A fitted model's guesses for materials that may not exist:

Calculations on NbAs(001) grown on SrPd₅(10-10) with ML-r2SCAN+rVV10 (remark: this method failed a lab check) yield an ideal work of separation of 4.45 J/m^2.

Calculations on KGd(CO₃)F₂(001) [Fddd] with ML-r2SCAN yield an ionization potential of 5.88 eV.

Calculations on the InAs/Ga₀.₄₃₇₅In₀.₅₆₂₅P heterojunction, pseudomorphic on GaAs(001) with ML-HSE06 + SOC (remark: this method failed a lab check) yield a valence band offset Ev(first layer) − Ev(second layer) of 0.79 eV.

With an ML model of a learned potential, we obtain for amorphous (Al₂O₃)₀.₄₇₂(SiO₂)₀.₄(Sc₂O₃)₀.₁₂₈ a ρ_mass of 2.86 g/cm³.